# Approximate values from a learned model for possibly hypothetical materials (not simulated directly)

Calculations on non-crystalline Al10Fe55P16Te19 with ML-r2SCAN (remark: a learned potential made the glass) yield an average coordination number of 9.3.

With ML-r2SCAN, we obtain for BaAlCuIrPd in P-4m2, no. 115 a D(EF) with spin-orbit interaction of 0.400 per eV per atom.